ML estimates for real and hypothetical materials (not simulated directly):

According to ML-r2SCAN, the (102) surface of Sc3Ir4Al6 (P21/m) has a work function of 3.93 eV.
According to ML-r2SCAN, the (130) Ti₃ThC surface (#63) has a work function of 3.45 eV.